Estimates, from a fitted model

# ML-estimated bandgap [eV]; ML-estimated temperature of fusion [K]
Rb2LiSbS4 2.70, 910
La1.92Sm0.08ZrSe5 1.11, 1800
Eu7Fe3Mo6O33 2.86, 1600
Ta2Cu3O8 2.53, 1700
K3In3Sn7S20 2.20, 1000
Cu1.4Mg0.6O 2.26, 1500
RbPbBr1.13Cl1.87 2.96, 720
P42/mnm GaSbSe1.6S2.4 2.00, 860